formula, functional, remark, n-type SBH [eV]
"Ti5Te4/Si(001) stack, with Sc segregation", ML-r2SCAN with HSE06 band edges, this method failed a lab check, 0.3
ScAs/AlAs(001) stack, ML-r2SCAN with HSE06 band edges, this method failed a lab check, 1.0
Ta5Si3/ZnO(10-10) stack, ML-r2SCAN with HSE06 band edges, this method failed a lab check, -0.1
ScSi/GaN(10-10) stack, ML-r2SCAN with HSE06 band edges, this method failed a lab check, 0.9
ScNi2/Ge(111) stack, ML-r2SCAN with HSE06 band edges, this method failed a lab check, 0.4
NbB2/Cd2SeTe(110) stack, ML-r2SCAN with HSE06 band edges, this method failed a lab check, -0.2
Nb3Pb/diamond(001) stack, ML-r2SCAN with HSE06 band edges, this method failed a lab check, 4.0
Hf5Ge3/β-Ga2O3(001) stack, ML-r2SCAN with HSE06 band edges, this method failed a lab check, -0.1